# ML estimates for materials that may not exist (not simulated directly)

Within ML-r²SCAN, ordered Sn0.4Ge0.6S2 in P31m is found to have an electronic permittivity by r2SCAN of 6.51.

CsHF2 (cesium hydrogen fluoride) in I4/mcm was studied in ML-r²SCAN, where its electronic permittivity by r2SCAN equals 2.05.

TaO2At in Pnma was studied in ML-HSE06, where its electronic permittivity equals 6.28.

Within ML-r²SCAN, Ge6As7P7H36 in P2 is found to have an electronic permittivity by r2SCAN of 3.37.

Within ML-HSE06, ordered CdS0.5Se0.5 in P-4m2 is found to have an electronic permittivity of 5.63.

Within ML-r²SCAN, InGaGeS4 in R3c is found to have an electronic permittivity of 6.05.

Within ML-HSE06, Rb2TaSBr5 in P2_1 is found to have an electronic permittivity of 3.52.

Within ML-r2SCAN and r2SCAN+rVV10, TlP15 in P-1 is found to have an electronic permittivity of 9.1.